None of the values below was calculated or measured; each is a machine-learned estimate of what the named method would yield. Some random noise has been added.

Applied to the Cu_i defect at the junction of NiSb and SiGe(100) (remark: an idealized interface), ML-r²SCAN gives the best-site segregation energy as -1.6 eV.
With ML-r²SCAN, the dopant segregation energy (best interface site relative to the semiconductor interior, negative if the interface is preferred) for a substitutional gallium atom in the interfacial region of Nb3Ga/Ge(110) (remark: an idealized interface) is -0.53 eV.
With the ML-r²SCAN functional, the segregation energy (final minus initial energy as the dopant leaves the semiconductor interior for the best interface site) for substitutional carbon on the Ge site where RhGe meets Ge(100) (remark: an idealized interface) works out to 0.20 eV.
Method: ML-r²SCAN; property: segregation energy (best interface site versus semiconductor bulk, negative values favour pile-up); structure: an interface between TiAl2 and Si(110) containing zinc at an interstitial site (remark: an idealized interface); value: -2.4 eV.
